Rough figures, taken from calculations and perturbed at random

At the approximate HSE06 level, N in place of one O atom next to Ti in place of one Hf atom in ferroelectric orthorhombic HfO2 shows a transition level above valence band (-1/-2) of 4 eV.
According to approximate HSE06, B on the Ga site beside As substituting for N in wurtzite GaN has a pair binding energy for a Fermi level at mid-gap of 0.81 eV.
According to approximate HSE06, F on O's site next to La on Zr's site in monoclinic ZrO2 [P21/c] has a binding energy, neutral complex from neutral partners of 4.54 eV.
According to approximate HSE06, C at an interstitial site and one As atom in place of a host Si atom on neighbouring sites in 4H-SiC has a binding energy of the pair in charge state +2 of -0.29 eV.
According to approximate HSE06, a nearest-neighbor pair of a V_Al vacancy and substitutional Mg on the Al sublattice in alpha-Al2O3 (remark: Mg_Al–v_Al(+2) can rearrange into a lower defect; the host may rearrange around Mg_Al–v_Al(+2); Mg_Al–v_Al(+1) can rearrange into a lower defect; the host may rearrange around Mg_Al–v_Al(+1); Mg_Al–v_Al can rearrange into a lower defect) has a +2/+1 level, VBM-referenced of 0.23 eV.
At the approximate r2SCAN level, La_i(+3) in Si (diamond-cubic) (remark: At the highest saddle the closed shell isn't the lowest electronic state; If the spin changes on the way, to 2 unpaired electrons, the barrier in r2SCAN could be as low as 0.94 eV; If the spin changes on the way, to 2 unpaired electrons, the barrier in HSE06 could be as low as 1.17 eV) shows a diffusion barrier (in all three dimensions) of 1.05 eV.